Q: What does ML-r²SCAN+rVV10 give for La2ScSe2Rh2 (space group I4/mmm)?
A: The CIELAB lightness is 69.

Task: estimate the ML-r²SCAN+rVV10 result for tetragonal RbGaGeSe4 (space group I-4, tetragonal).
Answer: net magnetization 0.00 Bohr magnetons per atom

Q: What does ML-r²SCAN+rVV10 and r²SCAN give for tetragonal Pa(PO4)F2 (space group P4/mbm, tetragonal)?
A: The polaronic electron mass is 14 m_0.

Task: estimate the ML-r²SCAN + spin-orbit coupling result for monoclinic Ga2Te3 (space group Cc, monoclinic).
Answer: r2SCAN-calculated gap including spin-orbit effects 0.8 eV